Properties predicted by machine learning for known or invented materials.

compound	method	remark	conduction band offset ΔEc (positive if lower in the first layer) [eV]
β-Al0.5Ga1.5O3/β-Al1.25In0.5Ga0.25O3 on β-Ga2O3(−201)	an ML model of a dielectric-dependent hybrid + spin-orbit coupling	this method failed a lab check	0.29
β-AlGaO3/β-Al0.5In0.25Ga1.25O3 heterostructure on a (−201) β-Al0.25In0.5Ga1.25O3 substrate	an ML model of a dielectric-dependent hybrid + spin-orbit coupling	this method failed a lab check	-0.45
β-AlIn0.25Ga0.75O3/β-Al1.5Ga0.5O3 on β-Al0.25Ga1.75O3(−201)	an ML model of a dielectric-dependent hybrid + spin-orbit coupling	this method failed a lab check	0.59
YScO3/CaSnO3 heterostructure on a (001) KTaO3 substrate	an ML model of a dielectric-dependent hybrid + spin-orbit coupling	this method failed a lab check	-2.60
Y0.5Bi0.5Al0.25In0.75O3/Y0.5La0.5LuO3 heterostructure on a (001) SrZr0.25Ti0.75O3 substrate	an ML model of a dielectric-dependent hybrid + spin-orbit coupling	this method failed a lab check	2.06
AgSbO3/NaSb0.5Ta0.5O3 heterostructure on a (001) KTaO3 substrate	an ML model of a dielectric-dependent hybrid + spin-orbit coupling	this method failed a lab check	2.75
β-AlGaO3/β-Al0.75In0.5Ga0.75O3 heterostructure on a (010) β-Al1.5In0.5O3 substrate	an ML model of a dielectric-dependent hybrid + spin-orbit coupling	this method failed a lab check	-1.16
β-Al0.25In0.25Ga1.5O3/β-Ga0.75Al1.25O3 heterostructure on a (001) β-Ga2O3 substrate	an ML model of a dielectric-dependent hybrid + spin-orbit coupling	this method failed a lab check	1.08
KTaO3/CaTiO3 heterostructure on a (001) PrScO3 substrate	an ML model of a dielectric-dependent hybrid + spin-orbit coupling	this method failed a lab check	0.09
NaSbO3/Ca0.5Sr0.5ZrO3 heterostructure on a (001) SrHf0.25Ti0.75O3 substrate	an ML model of a dielectric-dependent hybrid + spin-orbit coupling	this method failed a lab check	3.30
β-In0.25Ga1.75O3/β-AlIn0.5Ga0.5O3 on β-Al0.25In0.25Ga1.5O3(010)	an ML model of a dielectric-dependent hybrid + spin-orbit coupling	this method failed a lab check	0.29
Ca0.5Sr0.5SnO3/La0.5Bi0.5In0.5Lu0.5O3 heterostructure on a (001) SrSnO3 substrate	an ML model of a dielectric-dependent hybrid + spin-orbit coupling	this method failed a lab check	1.20
NaNbO3/Ca0.5Pb0.5ZrO3 on K0.5Na0.5NbO3(001)	an ML model of a dielectric-dependent hybrid + spin-orbit coupling	this method failed a lab check	2.09
LaInO3/Ba0.5Ca0.5HfO3 on Ba0.5Pb0.5ZrO3(001)	an ML model of a dielectric-dependent hybrid + spin-orbit coupling	this method failed a lab check	0.68
β-Al0.75In0.5Ga0.75O3/β-Ga1.75In0.25O3 heterostructure on a (010) β-Ga2O3 substrate	an ML model of a dielectric-dependent hybrid + spin-orbit coupling	this method failed a lab check	-0.19
β-Ga2O3/β-Ga0.5Al1.5O3 heterostructure on a (001) β-Ga2O3 substrate	an ML model of a dielectric-dependent hybrid + spin-orbit coupling	this method failed a lab check	1.26